compound  theory  remark  mass density [g/cc]
amorphous Fe–Co–B (64 at.% Fe, 24 at.% Co and 12 at.% B)  ML-r2SCAN meta-GGA  a learned potential made the glass  7.75